A fitted model's guesses for real and hypothetical materials:

Ag2Al2TeS3 in Pccn; ML-r2SCAN+rVV10 and r2SCAN; electron polaron binding energy E_p 19 meV
trigonal Y3SiS2 in P-3m1, trigonal; ML-r2SCAN+rVV10 and r2SCAN; electron polaron binding energy E_p 39 meV
tetragonal GaBiO2Se in P4mm, tetragonal; ML-r2SCAN meta-GGA; electron polaron binding energy E_p 41 meV
triclinic ZnMgCa16N12 in P1, triclinic; ML-r2SCAN meta-GGA; electron polaron binding energy E_p 67 meV
HgZnSiSe4 in P21; ML-r2SCAN+rVV10 and r2SCAN; electron polaron binding energy E_p 12 meV
hexagonal Nb3ScS6 in P63/mcm, hexagonal; ML-r2SCAN meta-GGA; electron polaron binding energy E_p 8 meV
monoclinic Al2SrGe2O8 in C2/c, monoclinic; ML-r2SCAN meta-GGA; electron polaron binding energy E_p 152 meV
HoB3O6 in Pca21; ML-r2SCAN meta-GGA; electron polaron binding energy E_p 348 meV
monoclinic As2S3 (arsenic(III) sulfide) in Cm, monoclinic; ML-r2SCAN+rVV10 and r2SCAN; electron polaron binding energy E_p 22 meV
tetragonal InSc4N5 in I4/mmm, tetragonal; ML-r2SCAN meta-GGA; electron polaron binding energy E_p 62 meV
rhombohedral YOF (yttrium oxyfluoride) in R-3, rhombohedral; ML-r2SCAN meta-GGA; electron polaron binding energy E_p 310 meV
CaReH9 in Cmcm; ML-r2SCAN meta-GGA; electron polaron binding energy E_p 137 meV